Au1 Ga1 Pt6 (P4/mmm, no. 123) | ML-r²SCAN+rVV10 | bulk elastic modulus: 251 GPa
Al1 Ti2 Zn2 (I4/mmm, no. 139), neutral Ti vacancy (V_{Ti}), titanium-rich environment | ML-r2SCAN | defect formation energy: 2.08 eV
C1 Os3 (Pbam, no. 55) | ML-r2SCAN | E_form: 0.21 eV per atom
amorphous Al80Sc10Mg10 oxide | ML-HSE06 (remark: a learned potential made the glass) | estimated E_gap (incl. tail states): 5.21 eV
Co2 Cr1 Nb1 Ta4 Ti3 (I-4m2, no. 119) | ML-r2SCAN | E_form: -0.08 eV per atom
Co1 O4 Sc1 Sr2 (P4/mmm, no. 123), at 300 kelvin | ML-r2SCAN | isotopically pure κph: 5.3 W/m-K
O1 Sb2 (P-3m1, no. 164) | ML-r2SCAN | αV/3 at room temperature: 16.1 ppm/K
Ca2SrMoO6 (P21/c) | ML-r2SCAN | hole effective mass: 6.2 m_e
Cu6 Ge6 Sr2 Tm1 (Fmmm, no. 69) | ML-r2SCAN | bulk elastic modulus: 88 GPa
Ba1 Cr2 La2 O8 Pb1 (P21, no. 4), (1 1 1) surface plane | ML-r2SCAN | surface energy γ: 1.02 J m-2
La3AgO2S3 (Pnma) | ML-r2SCAN | static k value: 20.7
Cu3Au-type MgPt3 | ML-r²SCAN+rVV10 | bulk elastic modulus: 215 GPa
amorphous In65Hf28Ga7 oxide | ML-r²SCAN+rVV10 (remark: a learned potential made the glass) | ρ: 7.53 g/cm³
ML GaSe/HfSiS interface | ML-r²SCAN+rVV10 | work of separation without relaxation: 0.27 J m-2
fcc Au(111)/trirutile MgSb2O6(001) contact | ML-r²SCAN+rVV10 with HSE06 band edges (remark: this method failed a lab check) | Schottky barrier to the conduction band: 1.24 eV
InGaP2 (R3m), interstitial Mg | an ML model of the study of a defect (r²SCAN, against HSE06's band edges) (remark: further charges may be stable) | ΔHf of the defect at EF = E_VBM + Eg/2 in its most favorable growth limit: 1.71 eV
In0.25Al0.3125Ga0.4375As0.6875Sb0.3125–In0.25Al0.75As0.375Sb0.625 heterointerface grown on GaAs(001) | ML-HSE06 with spin–orbit coupling (remark: this method failed a lab check) | Ec(second layer) - Ec(first layer): -0.11 eV
ML SnO/1T-TaSe2 interface | ML-r²SCAN+rVV10 with HSE06 band edges (remark: this method failed a lab check) | Schottky barrier to the conduction band: 2.66 eV
Sr1 V3 (Pm-3n, no. 223), neutral vanadium vacancy (Vac_{V}), vanadium-rich environment | ML-r2SCAN | defect formation energy: 1.29 eV
Cu8 Ga7 Ni1 O16 (C2/m, no. 12), (1 3 0) surface plane | ML-r2SCAN | surface energy γ: 0.94 J m-2
Ta2Si/CdZnTe2(001) stack | ML-r²SCAN with HSE06 band edges (remark: this method failed a lab check) | Schottky barrier to the conduction band: 0.81 eV
Ag1 Ba2 Sb4 Sr3 (P-4m2, no. 115) | ML-r²SCAN+rVV10 | bulk elastic modulus: 35.8 GPa
a-Si0.55Na0.45O1.325 | ML-r²SCAN with HSE06's shift (remark: a learned potential made the glass; this method failed a lab check) | estimated Tauc gap energy ET: 5.49 eV
InAs0.25P0.75–In0.875Ga0.125As0.6875P0.3125 heterointerface grown on In0.125Ga0.875As(001) | ML-HSE06 with spin–orbit coupling (remark: this method failed a lab check) | Ec(second layer) - Ec(first layer): -0.17 eV